Machine-learning estimates, not calculations

crystal, method, remark, result
YZn(110) on Cu₂O(110), ML-r2SCAN+rVV10, this method failed a lab check: work of separation, work per unit area to separate the interface into two free surfaces 2.9 J/m^2
Pnma CoB(210) on Pm-3m Pd3Sn(100), ML-r2SCAN+rVV10, -, work per unit area to separate the interface into two free surfaces 3.9 J/m^2
NiGe(101) on CuAl(101̄), ML-r2SCAN+rVV10, -, work per unit area to separate the interface into two free surfaces 2.9 J/m^2
Ru₇B₃(0001) on FeNi(100), ML-r2SCAN+rVV10, -, work per unit area to separate the interface into two free surfaces 5 J/m^2
Pt(001) on TiSi(001) (FeB structure), ML-r2SCAN+rVV10, "this method has passed no lab check, and failed one on pairs that react", reversible work per unit area to separate the interface into two free surfaces 5 J/m^2
P63/mmc Nb2AlC(0001) on Pm-3m TbMg(100), ML-r2SCAN+rVV10, -, work per unit area to separate the interface into two free surfaces 3.2 J/m^2
Sr(111) on ThO₂(110), ML-r2SCAN+rVV10, this method failed a lab check: a work of adhesion's change between two substrates, reversible work per unit area to separate the interface into two free surfaces 0.9 J/m^2
Au(111) on HfSi(210), ML-r2SCAN+rVV10, "this method has passed no lab check, and failed one on pairs that react", reversible work per unit area to separate the interface into two free surfaces 2.6 J/m^2
Ni₂In₃(011̄1) on ErNiSb(110), ML-r2SCAN+rVV10, this method failed a lab check: work of separation, work per unit area to separate the interface into two free surfaces 1.8 J/m^2
Mo₃Ga(100) on TiSi₂(010) [Cmcm], ML-r2SCAN+rVV10, -, work per unit area to separate the interface into two free surfaces 4.8 J/m^2
TmAu(111) on YPt₃(110), ML-r2SCAN+rVV10, -, work per unit area to separate the interface into two free surfaces 4.2 J/m^2
Ti(0001) on VC(001) (rock salt structure), ML-r2SCAN+rVV10, "this method has passed no lab check, and failed one on pairs that react", reversible work per unit area to separate the interface into two free surfaces 4.5 J/m^2